Estimates, from a fitted model

Columns: ML-estimated band gap E_g [eV]; ML-estimated high-frequency dielectric constant; ML-estimated volume per atom [Å³]; ML-estimated volume modulus [gigapascals]; ML-estimated Debye temperature [K]
MgIn2S0.04Te3.96 | 1.53 7.5 34.4 26.4 167
LaTeF | 1.76 6.8 23.8 71 265
Mg3.99Zn0.01MnS5 (P3m1) | 3.58 5.1 19.14 68 424
Ba3BiCo2O9 | 1.02 5.6 14.35 97 327
Cd0.55Ga4Hg10.45P4Cl16 | 2.92 4.44 27.3 21.9 145
Mg0.9Ca0.1CO3 | 6.86 2.59 9.78 107 641
CsNa2H4Br3O2 | 5.54 2.53 20.0 15.4 182
Na3V2AsS11 | 1.73 5.3 22.5 20.5 238
BiS0.1Se0.9I | 1.33 10.7 31.8 23.2 128
La(TbSe2)3 | 1.49 8.0 25.9 69 235
EuSnAg2Se4 (Ama2, no. 40) | 1.60 8.3 26.2 38.4 161
Cd3Te2MoWO13 | 3.81 4.16 14.40 57 265
Rb2NaErI6 | 3.73 3.40 43.1 12.8 116
Sr0.5Pb0.5La2HgS5 | 2.21 7.1 24.5 60 232
BaAg2P4O12 | 4.20 2.76 13.83 52 334
IrVO4 | 0.88 9.8 10.57 241 481